Task: estimate the ML-DFT-r2SCAN result for Zr3Pd2Zn (Fd-3m).
Answer: reflectance (λ = 633 nm) 59.9 %

Q: What does ML-DFT-HSE06 give for NaBa3SiS3 (I-43m)?
A: The predicted E_gap with SO coupling is 1.87 eV.

Q: What does ML-DFT-r2SCAN give for CaMnSi (Pnma)?
A: The minimum unscreened plasma energy over polarizations is 0.88 eV.

Q: What does ML-DFT-r2SCAN give for Ca2GeF8 (C2/m)?
A: The ∂Eg/∂p is 50 meV/GPa.